Surrogate-model predictions

Mg1 O1, interstitial vanadium paired with interstitial hydrogen; ML-estimated HSE (remark: shallow levels aren't counted); transition level above valence band (+4/+3) 1.93 eV
m-ZrO2, niobium replacing zirconium paired with sodium replacing zirconium; ML-HSE (remark: shallow levels aren't counted); transition level above valence band (-2/-3) 4.46 eV
sapphire (Al2O3), germanium replacing aluminum paired with iron replacing aluminum; estimated HSE (remark: shallow levels aren't counted); transition level above valence band (-3/-4) 8.03 eV
monoclinic HfO2 (space group P21/c), Y on Hf's site next to interstitial N; estimated HSE (remark: shallow levels aren't counted); transition level above valence band (-1/-2) 2.86 eV
4H-SiC, titanium replacing silicon paired with titanium replacing silicon; ML-estimated HSE (remark: shallow levels aren't counted); transition level above valence band (0/-1) 2.85 eV
Al1 N1, oxygen replacing nitrogen paired with boron replacing aluminum; ML-estimated HSE (remark: shallow levels aren't counted); transition level above valence band (+1/-1) 5.05 eV
C-type Y2O3, molybdenum replacing yttrium paired with gallium replacing oxygen; surrogate HSE (remark: shallow levels aren't counted); transition level above valence band (+8/+7) 1.16 eV
Hf1 O4 Si1 (space group No. 141), interstitial sodium paired with nitrogen replacing oxygen; surrogate HSE (remark: shallow levels aren't counted); transition level above valence band (+6/+5) 0.54 eV
rutile (TiO2), germanium replacing titanium paired with fluorine replacing oxygen; estimated HSE (remark: shallow levels aren't counted); transition level above valence band (+1/0) 3.08 eV
Ca1 F2 (space group No. 225), yttrium replacing calcium paired with gallium replacing fluorine; ML-predicted HSE (remark: shallow levels aren't counted); transition level above valence band (+1/0) 4.84 eV
Si, interstitial chromium paired with sulfur at a substitutional site; ML-predicted HSE (remark: shallow levels aren't counted); transition level above valence band (+2/+1) 0.1 eV
cubic diamond (C), interstitial chromium paired with nitrogen at a substitutional site; ML-predicted HSE (remark: shallow levels aren't counted); transition level above valence band (0/-1) 4.7 eV
antiferrodistortive SrTiO3, molybdenum replacing strontium paired with magnesium replacing titanium; estimated HSE (remark: shallow levels aren't counted); transition level above valence band (+3/+2) 0.13 eV
ordered Hf0.5Zr0.5O2 (space group No. 7), interstitial potassium paired with beryllium replacing hafnium, an ordered alloy; estimated HSE (remark: shallow levels aren't counted); transition level above valence band (+1/-1) 1.13 eV
β-Ga2O3 (space group C2/m), As on O's site next to Mg on Ga's site; ML-estimated HSE (remark: shallow levels aren't counted); transition level above valence band (+4/+2) 1.53 eV
α-quartz SiO2, gallium replacing oxygen paired with aluminum replacing silicon; ML-HSE (remark: shallow levels aren't counted); transition level above valence band (+4/+3) 0.86 eV
2H-WSe2, indium replacing tungsten paired with fluorine replacing selenium; surrogate HSE (remark: shallow levels aren't counted); transition level above valence band (0/-1) 0.12 eV
bixbyite In2O3, sulfur replacing oxygen paired with molybdenum replacing indium; ML-predicted HSE (remark: shallow levels aren't counted); transition level above valence band (+3/+2) 1.6 eV
α-quartz GeO2, interstitial beryllium paired with arsenic replacing oxygen; ML-HSE (remark: shallow levels aren't counted); transition level above valence band (+1/-1) 5.2 eV
Si2N2O (space group Cmc21), Nb on Si's site next to interstitial Mn; ML-estimated HSE (remark: shallow levels aren't counted); transition level above valence band (-1/-2) 6.28 eV
Ga1 N1, iodine replacing nitrogen paired with arsenic replacing nitrogen; surrogate HSE (remark: shallow levels aren't counted); transition level above valence band (+2/0) 2.88 eV
rutile SnO2, interstitial chromium paired with calcium replacing tin; estimated HSE (remark: shallow levels aren't counted); transition level above valence band (+1/0) 2.41 eV
zinc-blende InP (space group F-43m), Ga on P's site next to Ga on P's site; surrogate HSE (remark: shallow levels aren't counted); transition level above valence band (0/-1) 0.95 eV
Ge, tellurium at a substitutional site paired with arsenic at a substitutional site; ML-estimated HSE (remark: shallow levels aren't counted); transition level above valence band (+3/+2) 0.14 eV